Machine-learning estimates for real and hypothetical materials (not first-principles results):

With ML-DFT-HSE06, we obtain for VRuGa (space group No. 107) a predicted band gap of 0.00 eV.
Calculations on bilayer Nb2AgF12 with ML-r²SCAN+rVV10 (remark: this method failed a lab check) yield an interlayer separation energy of 0.255 J/m².
With ML-r²SCAN+D3, we obtain for a-AsS (remark: a learned potential made the glass) a predicted energy gap excluding band tails of 1.92 eV.
With ML-DFT-r2SCAN, we obtain for a neutral selenium-site vacancy (V$_\text{Se}$) in HgGaAlSe$_{4}$ (space group No. 82) (under selenium-rich conditions) an energy of formation of 2.26 eV.
With ML-r²SCAN with HSE06's shift, we obtain for a-Ta-Sr-O (cation ratio Ta:Sr = 76:24) (remark: a learned potential made the glass; this method failed a lab check) a predicted optical band gap E$_{g}$ from the Tauc plot of 4.80 eV.
With ML-r²SCAN+rVV10 with HSE06 band edges, we obtain for Cr(110) on a Ta$_{3}$N$_{5}$(110) substrate a barrier height Φ$_{Bn}$ of 0.20 eV.
With ML-DFT-r2SCAN, we obtain for the (01-1) surface of W2P3 (space group P-1) an electron work function of 5.02 eV.
Calculations on Sr3SbO6 (space group P21/c) with ML-DFT-r2SCAN yield a shear modulus μ of 43.8 GPa.
Calculations on Tl$_{6}$SiGe$_{2}$TeSe$_{2}$ (space group No. 1) with ML-HSEsol (remark: without LO-TO splitting) yield a maximum zone-center phonon frequency (no LO-TO splitting) of 402 1/cm.
Calculations on the (107) ordered Sn$_{0.75}$Si$_{0.25}$O$_{2}$ surface (space group No. 71) with ML-DFT-r2SCAN yield a surface formation energy of 1.21 J/m².
With ML-DFT-r2SCAN, we obtain for InRhGeO$_{5}$ (space group No. 55) a predicted band gap of 1.09 eV.
With ML-DFT-r2SCAN, we obtain for a dilute Ga solute in Al (space group I4/mmm) a solution energy referenced to the solute's elemental chemical potential of 0.27 eV.